Rough figures, taken from calculations and perturbed at random.

In approximate r2SCAN, the relative energy (substituting for Ga in atomic layer 3 of GaAs, vs. main interface site) associated with interfacial Mg occupying Ga or In lattice sites in the In0.25Ga0.75As/GaAs(001) heterostructure (1.56×10¹⁴/cm²) is about 0.17 eV.
In the case of TiW on amorphous ZrO2 (remark: a learned potential made the glass), the unrelaxed work of separation from approximate r2SCAN is 4.2 J m-2.
Checked the approximate HSE06 ε(5−/7−) − Ev for a defect pair of zirconium-site lanthanum and hafnium-site tungsten in monoclinic hafnium zirconate (Pc, chemically ordered alloy) (remark: some electrons of La_Zr–W_Hf(-5) may be the host's own; La_Zr–W_Hf(-5) may not be converged; La_Zr–W_Hf(-7) may not be converged; some electrons of La_Zr–W_Hf(-7) may be the host's own; the host may rearrange around La_Zr–W_Hf(-7)) and got about 6.2 eV.
The value we adopt for the approximate HSE06 highest transition-state energy among solute hops of oxygen-vacancy-assisted migration of oxygen-site nitrogen in zircon-type hafnium orthosilicate (charge state +1) (remark: In r2SCAN a form with the empty site further from the guest, or the host further rearranged, lies up to 0.4 eV below the lowest compact form) is about 2.7 eV.
The approximate r²SCAN+rVV10 with HSE06 band edges result for the conduction band offset Ec(GeSb2Te4) − Ec(RbAlF4) of a GeSb2Te4(0001)/RbAlF4(001) stack is -6.5 eV.
[approximate r2SCAN] The Gibbs free energy of grain boundary segregation for Ir alloyed with Pb (T = 750 K) is -1.4 eV.
The approximate HSE06 ΔE_seg (Al0.25Ga0.75N bulk → interface) for C substituting for N at the Al0.25Ga0.75N/GaN(0001) heterointerface (2.85×10¹⁴/cm²) is -0.27 eV.
Question: For migration of the silver interstitial in ordered ferroelectric hafnium zirconate (charge state +1), what is the barrier to migration in the [1 0 0] direction in approximate r2SCAN? Answer: 1.10 eV.
